Surrogate-model predictions (not simulated directly):

An indium antisite on the calcium site in double perovskite Ca2InNbO6 (in the growth that favours it most) was studied in ML-r2SCAN with HSE06 band edges (remark: further charges may be stable), where its formation energy with Fermi level in mid gap equals -0.34 eV.
Within ML-r²SCAN, DyScGe4Rh4 in P21/m is found to have a resistivity at 300 K of 36.7 μΩ cm.
Within ML-GGA-PBEsol, MnIr4 in #87 is found to have a resistivity at 300 K of 26.0 μΩ cm.
Within ML-r²SCAN, Ag/Si site exchange in SiAg4SeS3 in #36 (charge: 0) is found to have an energy to exchange two nearby atoms of 2.46 eV.
Within ML-HSE, a carbon antisite on the oxygen site in InHoCO in #186 (remark: further charges may be stable; 4f levels left out) is found to have a transition level above valence band (0/-1) of 0.59 eV.
Pt7Bi in P-1 was studied in ML-r²SCAN, where its resistivity at 300 K equals 47 μΩ cm.
Within ML-r²SCAN, Mo3Ir on top of amorphous HfO2 (remark: a learned potential made the glass) is found to have a unrelaxed work of separation of 2.86 J/m².
a KGeTaO5(001) slab in #15 was studied in ML-r²SCAN, where its surface energy equals 0.98 J/m2.
F on Se's site in Li8N2Se in I41md was studied in ML-HSE (remark: further charges may be stable), where its transition level above valence band (+1/0) equals 1.76 eV.
amorphous Ge16Mg15Se69 was studied in ML-r²SCAN (remark: a learned potential made the glass), where its static dielectric constant equals 9.2.
Within ML-r2SCAN+rVV10, the (0001) surface of Sn3BiS2 in P-3m1 is found to have a work function of 4.41 eV.
Al on Sn's site in Li2CdSnS4 in Pmn21 was studied in ML-r2SCAN with HSE06 band edges (remark: further charges may be stable), where its transition level above valence band (0/-1) equals 1.00 eV.
Zr3NbN4 in R-3m was studied in ML-r²SCAN, where its shear modulus equals 157 GPa.
Within ML-r²SCAN, Ge/Zr site exchange in Zr3Ge in #86 (charge: 0) is found to have an energy to exchange two nearby atoms of 3.06 eV.
1L-MoSe2 covered by amorphous Ba0.8La0.2O1.1 was studied in ML-r2SCAN with hybrid band edges (remark: a learned potential made the glass; this method failed a lab check), where its electron barrier equals 2.60 eV.
Within ML-HSE, C7H7F3Se6 in #2 is found to have an estimated band gap of 1.66 eV.